Properties predicted by machine learning for known or invented materials (not simulated directly):

## Th<sub>2</sub>TiO<sub>6</sub> in #13, (21-1) surface
ML-r2SCAN meta-GGA results
ionization energy: 6.51 eV

## Ac3BiS3 in R3c, (11-20) surface
ML-r2SCAN meta-GGA results
ionization energy: 3.82 eV